# Learned estimates of DFT results for known or invented materials

Q: What does ML-r2SCAN give for YbCrCu4Pd16 (P3m1, #156)?
A: The intraband plasma frequency is 3.11 eV.

Task: estimate the ML-r²SCAN+rVV10 with HSE06 band edges result for cubic Cu3TaSe4(110) deposited on zircon-type HfSiO4(100).
Answer: valence band offset (Cu3TaSe4 relative to HfSiO4) 3.77 eV

Task: estimate the ML-r2SCAN result for Sr6TiNi2PdO14 (Fm-3m, #225).
Answer: average linear thermal expansivity at room temperature 11.8 10⁻⁶/K

Task: estimate the ML-r²SCAN+rVV10 result for an orthorhombic Si2CN4(100)/cubic SrMg(110) stack, lattice match 2 (remark: this method failed a lab check).
Answer: work of separation 1.69 J m-2

Q: What does an ML model of a learned potential give for amorphous As13Al13Se74?
A: The volumetric mass density is 4.05 g/cm3.

Q: What does ML-r2SCAN give for a solid solution of barium in ruthenium at a temperature of 900 K?
A: The ΔG_seg at grain boundaries is -1.88 eV.

Q: What does ML-r²SCAN+U give for Pu2BrF4 (R-3m)?
A: The predicted bandgap is 0.00 eV.

Task: estimate the ML-HSE06 result for La2LuPaO7 (P21).
Answer: predicted bandgap 5.09 eV